Neural-network predictions.

According to ML-r2SCAN meta-GGA, tetragonal Au7ZnAl2 (I4/mmm, tetragonal) has a formation energy E_f calculated with spin–orbit coupling (SOC) of -0.26 eV atom⁻¹.
At the ML-r2SCAN meta-GGA level, monoclinic Sc2Pd6AuSb (C2/m, monoclinic) shows a formation energy E_f calculated with spin–orbit coupling (SOC) of -0.68 eV atom⁻¹.
At the ML-r2SCAN meta-GGA level, Sr5Ti3O12 (P-62m) shows a formation energy E_f calculated with spin–orbit coupling (SOC) of -3.15 eV atom⁻¹.
At the ML-r2SCAN meta-GGA level, tetragonal Zn3Sn9Pt36Au10 (P4/mmm, tetragonal) shows a formation energy E_f calculated with spin–orbit coupling (SOC) of -0.24 eV atom⁻¹.
At the ML-r2SCAN+rVV10 level, monoclinic PtTeS (C2/m, monoclinic) shows a formation energy E_f calculated with spin–orbit coupling (SOC) of -0.37 eV atom⁻¹.
At the ML-r2SCAN meta-GGA level, tetragonal RuCoAl6 (P4/mmm, tetragonal) shows a formation energy E_f calculated with spin–orbit coupling (SOC) of -0.42 eV atom⁻¹.
At the ML-r2SCAN+rVV10 level, monoclinic Cs2Tl2PaSe4 (C2/m, monoclinic) shows a formation energy E_f calculated with spin–orbit coupling (SOC) of -1.22 eV atom⁻¹.
At the ML-r2SCAN meta-GGA level, HgAl2Se4 (Fd-3m) shows a formation energy E_f calculated with spin–orbit coupling (SOC) of -0.77 eV atom⁻¹.